Properties predicted by machine learning for real and hypothetical materials:

crystal, space group, method, isochoric specific heat at 298 K [J/(g K)]
K2Th(AsO4)2, #14, ML-DFT-r2SCAN, 0.422
ZrCa2Se4, #55, ML-r2SCAN+rVV10, 0.343
K2GeCl6, #1, ML-r2SCAN+U, 0.585
Cu2CdO4, #141, ML-DFT-r2SCAN, 0.437
CuScAlO4, #4, ML-r2SCAN+U, 0.645
IrPO, #229, ML-DFT-r2SCAN, 0.242
Ti7TaBi8, #225, ML-DFT-r2SCAN, 0.176
Tl6SCl4, #128, ML-r2SCAN+rVV10, 0.190
NiFe2(P2O7)2, #2, ML-r2SCAN+U, 0.652
Cs3Na3NbVS8, #47, ML-r2SCAN+rVV10, 0.424
BNbO4, Pnc2, ML-DFT-r2SCAN, 0.555
YZn2Sn2, #12, ML-DFT-r2SCAN, 0.263
Y2Sn2Se5, #15, ML-r2SCAN+rVV10, 0.268
TeO3, P-1, ML-DFT-r2SCAN, 0.401
AlGa9O13, #54, ML-DFT-r2SCAN, 0.499
CeB4O6(OH)2Br, Cc, ML-r2SCAN+U, 0.544
La2SnS6, #148, ML-DFT-r2SCAN, 0.354
Ir3GaSe2, #146, ML-DFT-r2SCAN, 0.174
CaO2, #140, ML-DFT-r2SCAN, 0.818
MnAgO3, #11, ML-r2SCAN+U, 0.454
Na8In5O10, #8, ML-DFT-r2SCAN, 0.533
CaMg2Ti2O7, #36, ML-DFT-r2SCAN, 0.769
ZnSeO3, #14, ML-DFT-r2SCAN, 0.497
YBe, #5, ML-DFT-r2SCAN, 0.451
C7H6FNS, P-1, ML-r2SCAN+rVV10, 1.00
La6SO12, #148, ML-DFT-r2SCAN, 0.362
PbO(SO4), #85, ML-r2SCAN+U+rVV10, 0.372
BaLaHfN3, #11, ML-DFT-r2SCAN, 0.255
Zn2InPN4, #7, ML-DFT-r2SCAN, 0.415
ZnAs2, #15, ML-DFT-r2SCAN, 0.326
MgAl4CuTe4PSe2, #2, ML-DFT-r2SCAN, 0.332
Ba3In2O4S2, #139, ML-DFT-r2SCAN, 0.323